## RbNa6SbO8 (space group I-42m)
ML-r2SCAN results
incompressibility: 48.8 GPa

## BiHf9Sb4S5 (space group R-3m, #166)
ML-optB88-vdW results
heat of formation: -1.00 eV/atom

## CuCeFrS3 (space group Cmcm, #63)
ML-r2SCAN+rVV10 results
estimated bandgap: 0.84 eV

## Y2Ca3Si3O12 (space group I41/acd, #142), absolute temperature 300 K
ML-r2SCAN results
isotopically pure lattice thermal conductivity: 3.3 W/m·K

## MnNb2Si3 (space group P63/mmc, #194)
ML-r2SCAN results
heat of formation: -0.50 eV/atom

## Nb5Y3Sb9P2Se21 (space group Cmmm, #65)
ML-HSE06 results
estimated bandgap: 0.00 eV

## C2H5N11O2 (space group P-1, #2)
ML-r2SCAN+rVV10 results
modulus of rigidity: 9.3 GPa

## CaSr2P2 (space group Ibam, #72), Li at the Ca position
ML-HSE06 results
remark: further charges may be stable
charge-state transition level (0/1-) referenced to the VBM: 0.15 eV

## tetragonal ZrAl3(001) deposited on cubic CsPbF3(100)
ML-r2SCAN+rVV10 with HSE06 band edges results
remark: this method failed a lab check
n-SBH: 1.31 eV

## Hf3Rh5 on AlGaN2(10-10)
ML-r2SCAN with HSE06 band edges results
remark: this method failed a lab check
n-SBH: 1.77 eV

## LiBeN (space group P21/c), S on N's site, in the growth that favours it most
ML-r2SCAN with HSE06 band edges results
remark: further charges may be stable
midgap formation energy: 1.95 eV

## Sr5Be21Cd7In2Se34 (space group Cm)
ML-HSE06 results
high-frequency dielectric constant ε∞: 6.06